Surrogate-model predictions for known or invented materials (not simulated directly):

Within ML-r²SCAN+rVV10 shifted to the HSE06 gap, C9H14BrNO (space group Cc) is found to have a direct optical absorption onset E_onset at 10 μm⁻¹ of 4.9 eV.

orthorhombic K₂CrBi₃Br₁₄ (space group Ima2) was studied in ML-r²SCAN+rVV10 shifted to the HSE06 gap, where its direct optical absorption onset E_onset at 10 μm⁻¹ equals 3.2 eV.

Within ML-r²SCAN+rVV10 shifted to the HSE06 gap, monoclinic Ge₃Se₂I₂ (space group Cc) is found to have a direct optical absorption onset E_onset at 10 μm⁻¹ of 2.0 eV.

Within ML-r²SCAN shifted to the HSE06 gap, Cu3Ga3SiSe8 (space group P-4) is found to have a direct optical absorption onset E_onset at 10 μm⁻¹ of 2.8 eV.